At the ML-r2SCAN level, Sc3MgCd4 [P4/mmm] shows an estimated band gap of 0.00 eV. At the ML-r2SCAN+rVV10 with HSE06 band edges level, a cubic BP (110)/chalcopyrite CuBS₂ (110) stack shows a valence offset (film less substrate) of 0.56 eV. At the ML-r2SCAN+rVV10 level, PdS₆Cl₂ [P2₁/m, monoclinic] shows a mean electron effective mass of 1.85 electron masses. According to ML-r2SCAN+rVV10, ordered MgTe₀.₂Se₀.₈ [I4/m, tetragonal] has a bulk modulus of 65 GPa. According to ML-r2SCAN+D3, non-crystalline Ga₂₃Se₅₃Te₂₄ (remark: a learned potential made the glass) has a formation energy of -0.29 eV/atom. At the ML-r2SCAN+rVV10 with HSE06 band edges level, the Al self-interstitial in Cs₃AlTe₃ [P2₁/c, monoclinic] (remark: further charges may be stable) shows a transition level above valence band (+1/0) of 1.76 eV. According to ML-r2SCAN+rVV10 with HSE06 band edges, a cubic SrO (100)/cubic Si (100) stack, lattice match 4 has a valence offset (film less substrate) of -3.00 eV. According to ML-r2SCAN, Cd₂MnSnO₆ [R3, rhombohedral] (remark: without LO-TO splitting) has a highest zone-center phonon frequency of 665 cm⁻¹. According to ML-r2SCAN, the (211) surface plane of MnAuGa₂ [Fm3̄m, cubic] has a surface energy of 0.77 J/m². At the ML-r2SCAN level, amorphous SiO2/HfO2 with an oxide layer of 75% Ge and 25% Eu (remark: a learned potential made the glass; this method failed a lab check; the HfO2 is largely crystalline) shows a threshold shift of -0.176 V. At the ML-r2SCAN level, the (112) surface plane of K₂Nb₃ [Immm, orthorhombic] shows a work function of 2.47 eV. At the ML-r2SCAN with hybrid band edges level, amorphous Ho₀.₉Mg₀.₁O₀.₈₈N₀.₃₈ on top of InGaAs₂ (remark: a learned potential made the glass; this method failed a lab check; 4f levels left out) shows an electron barrier of 1.96 eV. According to ML-r2SCAN, Cr₂CoGa₃ [P4₁32, cubic] has a shear modulus of 72 GPa. According to ML-r2SCAN, the (0001) surface of MnNi2Ga2 [P-3m1] has a work function of 4.49 eV. At the ML-r2SCAN level, AlGe2Si2As [P3m1] shows a shear modulus of 58 GPa. At the ML-r2SCAN level, Nb3S [P4/nmm] shows a plasma energy in r2SCAN of 4.26 eV. At the ML-r2SCAN+rVV10 level, a neutral S monovacancy in Rb₂Sc₂US₆ [C2/m, monoclinic] (under sulfur-rich conditions) shows a formation energy of 4.34 eV. At the ML-r2SCAN+rVV10 level, the (100) surface plane of Gd₃Cu₂Al₃O₁₂ [Ia3̄d, cubic] shows an ionization potential of 5.65 eV. According to ML-r2SCAN+rVV10, the K (110)/Al-terminated LiAlO₂ (101) interface (remark: this method failed a lab check) has a work of separation of 1.01 J/m². According to ML-r2SCAN, Tm3Al4SiNiN6 [P1] (remark: 4f levels left out) has an estimated band gap of 0.04 eV. According to ML-r2SCAN with HSE06 band edges, V2Ga5 on N-terminated diamond(110) (remark: this method failed a lab check) has an electron barrier of 2.53 eV. According to ML-r2SCAN, Sr₄GeSiAl₄O₁₄ [P1̄, triclinic] has a static dielectric constant of 8.2. According to ML-r2SCAN, a SbHf/amorphous HfO₂ stack (remark: a learned potential made the glass) has a unrelaxed work of separation of 1.68 J/m². According to ML-r2SCAN, the (011̄2) surface plane of Ba₃As₂S₆ [R3c, rhombohedral] has a surface energy of 0.36 J/m². According to ML-r2SCAN, a neutral Mn monovacancy in Mn₂Co₄ReNi₂Sn [P3m1, trigonal] (under manganese-rich conditions) has a formation energy of 1.58 eV. At the ML-r2SCAN level, Li in Cu at 400 K shows a free energy of segregation to grain boundaries of -0.28 eV. According to ML-r2SCAN, quasi-harmonic to first order, Pd₁₃Al₃ [P4/mmm, tetragonal] has a mean linear thermal expansion at 300 K by r2SCAN of 12.2 10⁻⁶/K. According to ML-r2SCAN+rVV10, Ni(001) on MoSi2(110) (molybdenum disilicide structure) (remark: this method failed a lab check) has a work of separation of 4.70 J/m². At the ML-r2SCAN level, the (130) surface plane of Zr₂GeAsSe₂ [Fddd, orthorhombic] shows a work function of 4.46 eV. According to ML-r2SCAN, Ba₃H₅C₆I₇O₁₉ [Cmcm, orthorhombic] has a shear modulus of 11.6 GPa. At the ML-r2SCAN level, MgHfN₂ [R3̄m, rhombohedral] shows a static dielectric constant of 43.3. At the ML-r2SCAN+rVV10 with HSE06 band edges level, a tetragonal InGaP₂ (112) [zincblende (110)]/TiO₂ (100) (P4₂/mnm) stack shows a valence offset (film less substrate) of 2.52 eV.